Approximate values from a learned model for real and hypothetical materials (not first-principles results).

ML-r2SCAN+U gives Ca9Mn3(PO4)8 in P-1 a hole DOS effective mass of 10.4 mₑ.
ML-r2SCAN+rVV10 predicts that Ga4K2O7 in P21/c, no. 14 has a hole DOS effective mass of 9.6 mₑ.
ML-r2SCAN+rVV10 predicts that K3GePt7S10 in R-3m has a hole DOS effective mass of 4.3 mₑ.
ML-r2SCAN gives LiBa2TcH6 in P-3m1 a hole DOS effective mass of 14.5 mₑ.
ML-r2SCAN+U gives Li6O7V2 in P-1, no. 2 a hole DOS effective mass of 11.0 mₑ.
ML-r2SCAN+rVV10 predicts that FP5Sr8 in P1, no. 1 has a hole DOS effective mass of 1.80 mₑ.
ML-r2SCAN gives FeHO5PRb in P43212, no. 96 a hole DOS effective mass of 9.1 mₑ.
ML-r2SCAN predicts that BiO7TlY2 in P21/c, no. 14 has a hole DOS effective mass of 6.4 mₑ.
ML-r2SCAN predicts that NaMg(SeO4)F in C2/c has a hole DOS effective mass of 9.9 mₑ.
ML-r2SCAN+U predicts that CrF5Ga in C2/c, no. 15 has a hole DOS effective mass of 15.3 mₑ.
ML-r2SCAN predicts that F3IMn2 in Pc, no. 7 has a hole DOS effective mass of 3.82 mₑ.
ML-r2SCAN+U gives Cl32Mn3Y8Zn in C2/m, no. 12 a hole DOS effective mass of 6.9 mₑ.